Estimates, from a fitted model

# ML-estimated electrical resistivity [μΩ-cm]; ML-estimated volume per atom [Å³]; ML-estimated heat conductivity [W/(cm K)]; ML-estimated point of fusion [K]; ML-estimated rigidity modulus [GPa]
CeMgAl2SiC2 is 63, 15.21, 0.0461, 1740, 79
Ga4Te is 47.9, 24.0, 0.135, 664, 23.1
TbMn6Sb6 is 149, 20.9, 0.068, 1273, 38.8
YHg12Ir4 is 79, 21.1, 0.103, 1041, 29.0
Al8B7Pt3 is 34.3, 11.55, 0.272, 1553, 101
Ru1.7Ni0.3PSn is 108, 15.33, 0.068, 1484, 77
Mn2GeC is 75, 11.32, 0.139, 1422, 76
ScSi3 is 30.9, 15.98, 0.296, 1342, 70
In9Sn11Pd4 is 31.5, 23.8, 0.245, 656, 24.4
CuAl4 is 9.8, 15.88, 0.79, 882, 45.0
Pt2B3 is 45.1, 10.11, 0.312, 1558, 84
NiTiTaNbC4 is 86, 10.38, 0.174, 2361, 159
RbSr3N is 85, 44.2, 0.083, 866, 5.2
TbGe2Pt2 is 57, 18.13, 0.150, 1706, 28.5
Yb2Pt2Sn (P42/mnm) is 31.4, 21.0, 0.252, 1669, 36.6